Sc4VMn7B8C4 (Amm2)
functional: ML-DFT-r2SCAN
predicted band gap: 0.00 eV

LaBi7Te8F8 (R3m)
functional: ML-DFT-r2SCAN
electronic permittivity by r2SCAN: 11.0

CsGaGeO4 (P63), interstitial Ga
functional: ML-DD-RSH-CAM
remark: further charges may be stable
transition level above valence band (0/-1): 6.76 eV

Mg2ZnO3 (P2_1/m)
functional: ML-r2SCAN and r2SCAN+rVV10
electronic permittivity: 3.49

CaZrO3/AgTaO3 on NaNbO3(001)
functional: an ML model of a dielectric-dependent hybrid + SOC
remark: this method failed a lab check
hole barrier from the first layer into the second: -1.04 eV

Sc3Ca5As8 (R-3m)
functional: ML-DFT-r2SCAN
energy of formation: -1.33 eV/atom

ScAlN2 (P3m1)
functional: ML-DFT-r2SCAN
static permittivity: 14.8

6H-Ba3CoSb2O9
functional: ML-DFT-HSE06
predicted band gap: 3.60 eV

CaTiO3 (C2/c)
functional: ML-DFT-r2SCAN
remark: without LO-TO splitting
top optical phonon: 858 cm-1

PtV2Te6 (C2/m), Te_Pt–Pt_Te double antisite, charge: 0
functional: ML-DFT-r2SCAN
energy to exchange two nearby atoms: 1.66 eV

(110) HfGe6O8 surface (F-43m)
functional: ML-r2SCAN+rVV10
ionization energy: 5.54 eV

(311) Mn2NiZn surface (Fm-3m)
functional: an ML model of the study of adsorption in HSE06 (starting from r2SCAN's structures)
adsorption energy of H by HSE06: -0.66 eV

InGaP2(110) with an YZn overlayer
functional: ML-r2SCAN with HSE06 band edges
remark: this method failed a lab check
electron barrier: 0.68 eV

β-AlGaO3/β-Al0.25In0.25Ga1.5O3 interface, coherently strained to (001)-oriented β-AlGaO3
functional: an ML model of a dielectric-dependent hybrid + SOC
remark: this method failed a lab check
hole barrier from the first layer into the second: -0.19 eV

a-Fe0.84Zr0.1C0.06
functional: ML-DFT-r2SCAN
remark: a learned potential made the glass; the modulus is about 15% above a fully relaxed glass's
Young's modulus: 134 GPa

PdTe2S6 (C2/m)
functional: ML-r2SCAN+rVV10
mean electron mass: 0.51 m_e